Machine-learning estimates, not calculations

A strontium–vacancy defect pair (Sr(Si)–V(Si)) in beta-Si3N4 (space group P6_3/m) was studied in ML-estimated hybrid DFT (HSE06), where its association energy (isolated defects minus complex) for (Sr(Si)-V(Si))^{2+} from Sr(Si)^{2+} + V(Si)^{0} equals 3.8 eV.
Mo on Cu's site next to N on O's site in Cu2O (space group Pn-3m) was studied in ML-predicted hybrid DFT (HSE06), where its association energy (isolated defects minus complex) for (Mo(Cu)-N(O))^{+} from Mo(Cu)^{+} + N(O)^{0} equals 0.42 eV.
Within ML-estimated hybrid DFT (HSE06), W on Ga's site next to interstitial F in beta-Ga2O3 (space group C2/m) is found to have an association energy (isolated defects minus complex) for (W(Ga)-F(i))^{2+} from W(Ga)^{3+} + F(i)^{-} of 1.47 eV.
Within estimated hybrid DFT (HSE06), an indium–phosphorus defect pair (In(Ga)–P(Ga)) in hexagonal GaN is found to have an association energy (isolated defects minus complex) for (In(Ga)-P(Ga))^{2+} from In(Ga)^{0} + P(Ga)^{2+} of 0.11 eV.
A fluorine–zinc defect pair (F(Si)–Zn(Si)) in 4H-SiC was studied in ML-estimated hybrid DFT (HSE06), where its association energy (isolated defects minus complex) for neutral pair from neutral constituents equals 3.52 eV.
Within surrogate hybrid DFT (HSE06), an iron–phosphorus defect pair (Fe(Ge)–P(Ge)) in hexagonal GeO2 is found to have an association energy (isolated defects minus complex) for neutral pair from neutral constituents of 3.52 eV.
Within surrogate hybrid DFT (HSE06), an indium–manganese defect pair (In(Si)–Mn(i)) in diamond cubic Si is found to have an association energy (isolated defects minus complex) for (In(Si)-Mn(i))^{0} from In(Si)^{-} + Mn(i)^{+} of 0.71 eV.
Within ML-predicted hybrid DFT (HSE06), a vacancy–lithium defect pair (V(Hf)–Li(i)) in o-HfO2 (space group Pca2_1) is found to have an association energy (isolated defects minus complex) for (V(Hf)-Li(i))^{+} from V(Hf)^{0} + Li(i)^{+} of 1.87 eV.
Mo on Ti's site next to Nb on Ti's site in anatase TiO2 (space group I41/amd) was studied in ML-predicted hybrid DFT (HSE06), where its association energy (isolated defects minus complex) for neutral pair from neutral constituents equals -0.01 eV.
Within surrogate hybrid DFT (HSE06), a barium–zirconium defect pair (Ba(In)–Zr(In)) in bixbyite In2O3 is found to have an association energy (isolated defects minus complex) for Fermi level at the host's own trapped hole's level of 0 eV.
Within surrogate hybrid DFT (HSE06), a carbon–tellurium defect pair (C(N)–Te(N)) in w-AlN is found to have an association energy (isolated defects minus complex) for (C(N)-Te(N))^{4+} from C(N)^{+} + Te(N)^{3+} of 1.09 eV.
A lithium–sodium defect pair (Li(i)–Na(i)) in theta-Al2O3 was studied in surrogate hybrid DFT (HSE06), where its association energy (isolated defects minus complex) for (Li(i)-Na(i))^{0} from Li(i)^{-} + Na(i)^{+} equals 1.4 eV.